* Zr3La on amorphous HfO2: ML-r2SCAN meta-GGA (remark: a learned potential made the glass; this method failed a lab check) gate electrode EWF 3.3 eV